Machine-learning estimates, not calculations

Pm-3m HoHg(100) on P-3m1 Co2AlSi2(01-11) | ML-r2SCAN+rVV10 | work of separation: 3.17 J/m²
InTe(100)/PaAs₂(001) stack | ML-r2SCAN+rVV10 | work of separation: 0.7 J/m²
YMg(110)/Sb₂Te(0001) stack | ML-r2SCAN+rVV10 | work of separation: 1.56 J/m²
Pnma Pd3B(001) on Fm-3m MnS(100) | ML-r2SCAN+rVV10 (remark: this method failed a lab check: work of separation) | work of separation: 1.36 J/m²
Cu(111)/CoSi₂(110) | ML-r2SCAN+rVV10 (remark: this method has passed no lab check, and failed one on pairs that react) | work of separation: 3.18 J/m²
NdOCl(001)/Sr₃Sn₂O₇(100) stack | ML-r2SCAN+rVV10 | work of separation: 0.6 J/m²
Ni₃Si(111)/PbS(111) stack | ML-r2SCAN+rVV10 (remark: this method failed a lab check: work of separation) | work of separation: 0.94 J/m²
LiBr(100)/ZnO(11-20) stack | ML-r2SCAN+rVV10 | work of separation: 1.25 J/m²
Nb₃Al₂C(100)/Mn₂Au(001) stack | ML-r2SCAN+rVV10 | work of separation: 3.7 J/m²
Ga(111)/Na(100) stack | ML-r2SCAN+rVV10 | work of separation: 1.17 J/m²
Pm-3m PdCu3(100) on C2/m As2Te3(201) | ML-r2SCAN+rVV10 (remark: this method failed a lab check: work of separation) | work of separation: 1.54 J/m²
Cu₆Sn₅(100)/V₂C(110) stack | ML-r2SCAN+rVV10 | work of separation: 3.98 J/m²
rhombohedral MoS₂(0001)/InP(110) stack | ML-r2SCAN+rVV10 | work of separation: 0.26 J/m²
α-W(100)/RuSb₂(101) stack | ML-r2SCAN+rVV10 (remark: this method failed a lab check: work of separation) | work of separation: 3.58 J/m²
Na₂Se(111)/LaCuOS(102) stack | ML-r2SCAN+rVV10 | work of separation: 0.44 J/m²
Pmmn RuB2(110) on R3m NiS(11-20) | ML-r2SCAN+rVV10 | work of separation: 2.25 J/m²